Values estimated by a neural network for known or invented materials (not simulated directly):

tetragonal BaIF in #129
functional: ML-r2SCAN+rVV10 shifted to the HSE06 gap
birefringence Δn at long wavelengths: 0.0249

triclinic Y2Mg6In2As2O19 in #2
functional: ML-r2SCAN shifted to the HSE06 gap
birefringence Δn at long wavelengths: 0.049

orthorhombic Ta2Ti4VAsO16 in #26
functional: ML-r2SCAN+U shifted to the HSE06 gap
birefringence Δn at long wavelengths: 0.117

rhombohedral NaAgF6 in #148
functional: ML-r2SCAN shifted to the HSE06 gap
birefringence Δn at long wavelengths: 0.0093

triclinic Ba3Sr5Zn3B4O17 in #2
functional: ML-r2SCAN shifted to the HSE06 gap
birefringence Δn at long wavelengths: 0.0249

monoclinic KFe4HC13O13 in #9
functional: ML-r2SCAN+rVV10 shifted to the HSE06 gap
birefringence Δn at long wavelengths: 0.141

monoclinic WO2(HfO3) in #11
functional: ML-r2SCAN+rVV10 shifted to the HSE06 gap
birefringence Δn at long wavelengths: 0.121

rhombohedral LiCrS2 in #166
functional: ML-r2SCAN+U shifted to the HSE06 gap
birefringence Δn at long wavelengths: 0.219